crystal	symmetry	functional	resistivity times mean free path along best axis [×10⁻¹⁶ Ω m²]
tetragonal Zr₅SiAs	No. 123	ML-r²SCAN	17.3
orthorhombic Sr₁₂Mg₂ZrIr₃Rh₆	No. 25	ML-r²SCAN	26.9